| Crystal | Space group | Case | Theory | Nitrogen adsorption energy calculated with the r²SCAN functional [eV] |
|---|---|---|---|---|
| CaIn<sub>2</sub> | P6<sub>3</sub>/mmc | (10-12)-oriented surface | ML-r2SCAN | 0.11 |